Estimates for ideal, clean interfaces

- P-3m1 Ag2F(01-11) on P4/nmm TaMoN(001): surrogate r²SCAN+rVV10 separation work 2.18 J/m²
- CuAu(101)/Ti-ended 211 MAX-type Ti$_2$AlN(0001): surrogate r²SCAN+rVV10 (remark: this method has passed no lab check, and failed one on pairs that react) ideal work of separation (W$_{sep}$) 4.33 J/m²